crystal & symmetry & method & result \\
\hline
La$_{2}$(CN$_{2}$)$_{3}$ & R-3c & ML-r2SCAN shifted to the HSE06 gap & estimated onset above band gap 0.11 eV \\
La$_{2}$PtSi$_{4}$ & Amm2 & ML-r2SCAN & states at Fermi level with spin-orbit coupling 0.36 per eV per atom \\
NiRu$_{3}$Zn$_{4}$ & P4/mmm & ML-r2SCAN & absorption of a small sphere in water (700 to 1350 nm) 4.6 μm²/μm³ \\
C$_{18}$H$_{24}$Pb$_{6}$NiIn$_{4}$ & C2 & ML-HSE06 & estimated least direct gap 2.3 eV \\